Estimates for ideal, clean interfaces

{"formula": "Ru7B3(11-20) on top of HfRu(100)", "xc": "ML-estimated r2SCAN+rVV10", "work of separation [J/m²]": 5.6}
{"formula": "CoPt(001) on top of ScSe(100)", "xc": "ML-estimated r2SCAN+rVV10", "work of separation [J/m²]": 2.6}
{"formula": "AlAs(110) on top of K2SnCl6(110)", "xc": "ML-estimated r2SCAN+rVV10", "work of separation [J/m²]": 0.3}
{"formula": "P63/mmc Re(0001) on P63/mmc Ti3AlC2(0001)", "xc": "ML-estimated r2SCAN+rVV10", "work of separation [J/m²]": 5.2}
{"formula": "YSe(100) on top of NdPt2(100)", "xc": "ML-estimated r2SCAN+rVV10", "work of separation [J/m²]": 2.2}
{"formula": "Fm-3m ThGe(100) on Pm-3m YbHg(111)", "xc": "ML-estimated r2SCAN+rVV10", "work of separation [J/m²]": 1.8}
{"formula": "PdAs2(110) on top of HfB2(10-11)", "xc": "ML-estimated r2SCAN+rVV10", "work of separation [J/m²]": 2.4}
{"formula": "Pa-3 PdSb2(100) on P42/mnm RuO2(110)", "xc": "ML-estimated r2SCAN+rVV10", "work of separation [J/m²]": 1.6}
{"formula": "AlTaO4(001) on top of BaAgP(10-12)", "xc": "ML-estimated r2SCAN+rVV10", "work of separation [J/m²]": 1.2}
{"formula": "YGe3(010) on top of Cu3VSe4(100)", "xc": "ML-estimated r2SCAN+rVV10", "remark": "this method failed a lab check: work of separation", "work of separation [J/m²]": 2}
{"formula": "R-3m KLaTe2(10-11) on I4/mmm La2O2Te(103)", "xc": "ML-estimated r2SCAN+rVV10", "work of separation [J/m²]": 0.7}
{"formula": "rock salt-type KBr(110)–Sr(111) interface", "xc": "ML-estimated r2SCAN+rVV10", "remark": "this method failed a lab check: a work of adhesion's change between two substrates", "work of separation [J/m²]": 0.3}
{"formula": "Au(111) on top of Cr3Si(111)", "xc": "ML-estimated r2SCAN+rVV10", "work of separation [J/m²]": 3.4}
{"formula": "Os(0001) on V-ended V2AlC(0001) (211 MAX structure)", "xc": "ML-estimated r2SCAN+rVV10", "remark": "this method has passed no lab check, and failed one on pairs that react", "work of separation [J/m²]": 6.2}
{"formula": "Li3NbO4(110) on top of K2S(110)", "xc": "ML-estimated r2SCAN+rVV10", "work of separation [J/m²]": 0.6}
{"formula": "C2/m Pt3Si(10-1) on P21/c LaTaO4(001)", "xc": "ML-estimated r2SCAN+rVV10", "remark": "this method failed a lab check: work of separation", "work of separation [J/m²]": 1.6}
{"formula": "Fm-3m Pd(111) on R-3c Ni3C(01-12)", "xc": "ML-estimated r2SCAN+rVV10", "work of separation [J/m²]": 4}
{"formula": "HfH2(101) on top of TaP(103)", "xc": "ML-estimated r2SCAN+rVV10", "work of separation [J/m²]": 2.7}
{"formula": "P-3m1 Ta2C(01-11) on P63mc GaN(0001)A", "xc": "ML-estimated r2SCAN+rVV10", "remark": "this method failed a lab check: work of separation", "work of separation [J/m²]": 3.9}
{"formula": "P63/mmc Ru(0001) on R-3m CdCN2(01-12)", "xc": "ML-estimated r2SCAN+rVV10", "remark": "this method failed a lab check: work of separation", "work of separation [J/m²]": 1.3}
{"formula": "BaZnF4(110) on top of MnF2(101)", "xc": "ML-estimated r2SCAN+rVV10", "work of separation [J/m²]": 0.8}
{"formula": "P21/m TaSe3(001) on P-3m1 SrZn2P2(0001)", "xc": "ML-estimated r2SCAN+rVV10", "remark": "this method failed a lab check: work of separation", "work of separation [J/m²]": 0.5}
{"formula": "Co2Si-type Ni2Si(210)–Ca(001) interface", "xc": "ML-estimated r2SCAN+rVV10", "remark": "this method has passed no lab check, and failed one on pairs that react", "work of separation [J/m²]": 2.3}
{"formula": "CuAu(101) on TaSi2(0001) (C40 structure)", "xc": "ML-estimated r2SCAN+rVV10", "remark": "this method has passed no lab check, and failed one on pairs that react", "work of separation [J/m²]": 3.1}